Within ML-DFT-r2SCAN, AlGaMg28Cu2O32 (space group #65) is found to have a shear modulus of elasticity of 119 GPa.
Within ML-r²SCAN+rVV10 with HSE06 band edges, a RbLuO2 (0001)/LiRhO2 (10-14) junction is found to have a VBM of RbLuO2 relative to LiRhO2 of 1.5 eV.
Within ML-DFT-HSE06, a (013)-oriented surface of Sc2O3 (space group #70) (from the bulk band edges) is found to have an ionisation energy of 7.1 eV.
A (110)-oriented surface of PdCsH2 (space group #63) was studied in ML-DFT-r2SCAN, where its surface energy γ equals 0.2 J m-2.
A (112)-oriented surface of Tl2PdCa (space group #63) was studied in ML-DFT-r2SCAN, where its E_ads(O) from r2SCAN equals -0.5 eV.
non-crystalline AsSbSeS (atomic ratio As:Sb:Se:S = 4:12:70:14) was studied in ML-r²SCAN+D3 (remark: a learned potential made the glass), where its predicted band gap (tail states excluded) equals 1.4 eV.
Within ML-DFT-r2SCAN, In2Pd8Ti (space group #12) is found to have a plasma frequency ω_p of 3.4 eV.
MnPtZn4 (space group P21/m) was studied in ML-DFT-r2SCAN, where its bulk resistivity at room temperature equals 25 μΩ cm.
Within ML-RPBE, a (11-20)-oriented surface of InAu8Pd3 (space group #156) is found to have a DFT-RPBE adsorption energy E_ads of H of 0.0 eV.
Li2Cr3H10C11O10 (space group #160) (calculated at 300 K) was studied in ML-DFT-r2SCAN, where its lattice thermal conductivity without isotope scattering equals 1.5 W m-1 K-1.
a PtIn2 contact on InGaAs2 (110) was studied in ML-r²SCAN with HSE06 band edges (remark: this method failed a lab check), where its Schottky barrier height for electrons equals 0.1 eV.
Within ML-DFT-r2SCAN, a Hf2Ga3 contact on 6H-SiC (0001) is found to have a specific interfacial energy of 1.7 J m-2.
bismuth indate (110) covered by Si3Ge (210) [diamond structure (310)] was studied in ML-r²SCAN+rVV10 (remark: this method failed a lab check), where its work per unit area to separate the interface into two free surfaces equals 2.0 J m-2.
A (111)-oriented surface of C8H4O4Ge (space group #5) (from the bulk band edges) was studied in ML-DFT-HSE06, where its ionisation energy equals 7.1 eV.
A H interstitial defect in As2Te2Se (space group #166) was studied in ML-DD-RSH-CAM (remark: further charges may be stable), where its (+1/0) level relative to the valence band maximum equals 0.6 eV.
Within ML-r²SCAN with HSE06 band edges, a Pd2As contact on boron arsenide (110) (remark: this method failed a lab check) is found to have a Schottky barrier height for electrons of 1.4 eV.